{"formula": "amorphous Ba48Si30Li22 oxide", "xc": "ML-r2SCAN", "remark": "a learned potential made the glass", "εs": 12.3}
{"formula": "amorphous (Ga2O3)0.648(In2O3)0.102(Ta2O5)0.102(SnO2)0.148", "xc": "ML-r2SCAN", "remark": "a learned potential made the glass", "εs": 13.0}